Machine-learning estimates, not calculations

R3c BiAlO3(11-20) on Fm-3m CeO2(110) by estimated r2SCAN+rVV10 → interfacial work of separation 1.6 J m-2
Pm-3m HoTl(100) on P-31m Ta2N(0001) by estimated r2SCAN+rVV10 → interfacial work of separation 3.7 J m-2
cubic Au(110)/orthorhombic TlI(111) by estimated r2SCAN+rVV10 (remark: this method failed a lab check: work of separation) → interfacial work of separation 0.8 J m-2
cubic NdPt$_2$(110)/cubic ZnTe(110) by estimated r2SCAN+rVV10 (remark: this method failed a lab check: work of separation) → interfacial work of separation 1.4 J m-2
cubic PtSn$_2$(110)/tetragonal Nb$_3$B$_2$(110) by estimated r2SCAN+rVV10 → interfacial work of separation 3.3 J m-2
interface between K(110) and ZnO(11$\bar{2}$0) by estimated r2SCAN+rVV10 (remark: this method failed a lab check: a work of adhesion's change between two substrates) → interfacial work of separation 0.8 J m-2
cubic Li(100)/cubic Ag(111) by estimated r2SCAN+rVV10 → interfacial work of separation 1.6 J m-2
hexagonal NdGa$_2$(0001)/tetragonal CuAl$_2$(110) by estimated r2SCAN+rVV10 → interfacial work of separation 2.6 J m-2
Pm-3m TaIr3(111) on F-43m GaAs(110) by estimated r2SCAN+rVV10 (remark: this method failed a lab check: work of separation) → interfacial work of separation 2.6 J m-2
orthorhombic MoGe$_2$(001)/SiC(110) (F$\bar{4}$3m) by estimated r2SCAN+rVV10 (remark: this method failed a lab check: work of separation) → interfacial work of separation 3.1 J m-2
tetragonal CuAl$_2$(211)/tetragonal Ta$_2$B(211) by estimated r2SCAN+rVV10 → interfacial work of separation 4 J m-2
cubic PbTiO$_3$(110)/cubic LiBr(100) by estimated r2SCAN+rVV10 → interfacial work of separation 0.7 J m-2
monoclinic CuAl(001)/cubic YMg(100) by estimated r2SCAN+rVV10 → interfacial work of separation 3.1 J m-2
interface between Ag(111) and brookite-structured TiO$_2$(110) by estimated r2SCAN+rVV10 (remark: this method failed a lab check: a work of adhesion's change between two substrates) → interfacial work of separation 0.7 J m-2
orthorhombic InS(010)/cubic YPtSb(110) by estimated r2SCAN+rVV10 → interfacial work of separation 1.4 J m-2
P63/mmc Cd(0001) on R-3m SmSI(0001) by estimated r2SCAN+rVV10 (remark: this method failed a lab check: work of separation) → interfacial work of separation 0.3 J m-2
Pm-3m HoTl(110) on Imm2 SrSi6N8(110) by estimated r2SCAN+rVV10 (remark: this method failed a lab check: work of separation) → interfacial work of separation 2.7 J m-2
tetragonal MnPd(110)/trigonal Nd$_2$O$_2$Se(01$\bar{1}$1) by estimated r2SCAN+rVV10 (remark: this method failed a lab check: work of separation) → interfacial work of separation 1.2 J m-2
Immm K2PtS2(001) on P42/mnm SnO2(100) by estimated r2SCAN+rVV10 → interfacial work of separation 0.6 J m-2
cubic Ir(110)/trigonal SiO$_2$(01$\bar{1}$1) by estimated r2SCAN+rVV10 (remark: this method failed a lab check: work of separation) → interfacial work of separation 1.8 J m-2
cubic Co(111)/cubic YPt$_3$(100) by estimated r2SCAN+rVV10 → interfacial work of separation 3.9 J m-2
cubic LaTe(100)/cubic KZnF$_3$(100) by estimated r2SCAN+rVV10 (remark: this method failed a lab check: work of separation) → interfacial work of separation 0.8 J m-2
monoclinic Pt$_3$Si(10$\bar{1}$)/cubic KMgF$_3$(110) by estimated r2SCAN+rVV10 (remark: this method failed a lab check: work of separation) → interfacial work of separation 0.7 J m-2
orthorhombic CuSe$_2$(010)/rhombohedral InBO$_3$(10$\bar{1}$4) by estimated r2SCAN+rVV10 (remark: this method failed a lab check: work of separation) → interfacial work of separation 0.6 J m-2